Machine-learning estimates, not calculations

At the ML-r2SCAN+rVV10 level, monoclinic Ta2O5(110) on enargite-type Cu3PSe4(010) shows a work of interfacial separation of 0.46 J/m².
According to ML-r2SCAN+rVV10, tetragonal CoPt(100) on cubic YH2(110) has a work of interfacial separation of 3.75 J/m².
At the ML-r2SCAN+rVV10 level, cubic GaP(110) on orthorhombic AlInN2(100) [wurtzite (11-20)] shows a work of interfacial separation of 1.13 J/m².
According to ML-r2SCAN+rVV10, Mo(110) on TiSi2(111) (C54 structure) (remark: this method has passed no lab check, and failed one on pairs that react) has a work of separation (WoS) of 3.84 J/m².
At the ML-r2SCAN+rVV10 level, hexagonal PtSb(10-10) on tetragonal GeO2(110) (remark: this method failed a lab check: work of separation) shows a work of interfacial separation of 0.52 J/m².
At the ML-r2SCAN+rVV10 level, Pa-3 PdAs2(100) on P-6m2 TaN(10-10) shows a work of interfacial separation of 0.98 J/m².
According to ML-r2SCAN+rVV10, hexagonal V2AlC(0001) on orthorhombic GeAsSe(001) (remark: this method failed a lab check: work of separation) has a work of interfacial separation of 2.44 J/m².
At the ML-r2SCAN+rVV10 level, cubic BaF2(111) on rhombohedral NdAlO3(01-12) shows a work of interfacial separation of 1.05 J/m².
At the ML-r2SCAN+rVV10 level, antifluorite Rh2P(111) on orthorhombic TiGe2(010) shows a work of interfacial separation of 2.41 J/m².
According to ML-r2SCAN+rVV10, body-centered tetragonal In(110) on hexagonal Zr3Al3C5(0001) has a work of interfacial separation of 1.67 J/m².
At the ML-r2SCAN+rVV10 level, tetragonal GeO2(110) on cuprite Cu2O(110) shows a work of interfacial separation of 1.09 J/m².
According to ML-r2SCAN+rVV10, tetragonal HfH2(101) on thortveitite-type Lu2Si2O7(010) (remark: this method failed a lab check: work of separation) has a work of interfacial separation of 1.06 J/m².
According to ML-r2SCAN+rVV10, P63/mmc Hf(10-10) on F-43m CdS(110) (remark: this method failed a lab check: work of separation) has a work of interfacial separation of 2.44 J/m².
According to ML-r2SCAN+rVV10, rhombohedral CsICl2(10-11) on InSe(0001) [P6_3/mmc] has a work of interfacial separation of 0.18 J/m².
According to ML-r2SCAN+rVV10, cubic LaRh2(111) on monoclinic MoO2(010) has a work of interfacial separation of 2.35 J/m².
According to ML-r2SCAN+rVV10, Pm-3m LaSn3(110) on P63/mmc Zr(0001) has a work of interfacial separation of 2.67 J/m².
At the ML-r2SCAN+rVV10 level, aluminium diboride-type ScB2(10−11) covered by Ga(010) (remark: this method has passed no lab check, and failed one on pairs that react) shows a work of separation (WoS) of 2.31 J/m².
According to ML-r2SCAN+rVV10, cubic ZrMo2(111) on pyrite-type PdSb2(111) has a work of interfacial separation of 4.17 J/m².
According to ML-r2SCAN+rVV10, R-3m Ti8C5(0001) on F-43m BP(111)A (remark: this method failed a lab check: work of separation) has a work of interfacial separation of 4.94 J/m².
At the ML-r2SCAN+rVV10 level, hexagonal WN(0001) on orthorhombic Mg2SiO4(100) (remark: this method failed a lab check: work of separation) shows a work of interfacial separation of 1.57 J/m².
At the ML-r2SCAN+rVV10 level, monoclinic Pd7Se2(001) on orthorhombic GeSe(001) (remark: this method failed a lab check: work of separation) shows a work of interfacial separation of 1.4 J/m².
According to ML-r2SCAN+rVV10, Fm-3m Al(100) on Pm-3m TbMg(100) has a work of interfacial separation of 2.42 J/m².
At the ML-r2SCAN+rVV10 level, trigonal SiTe2(10-10) on hcp Lu(10-11) shows a work of interfacial separation of 2.78 J/m².
At the ML-r2SCAN+rVV10 level, face-centered cubic Ag(100) on rhombohedral KHoS2(10-14) (remark: this method failed a lab check: work of separation) shows a work of interfacial separation of 0.91 J/m².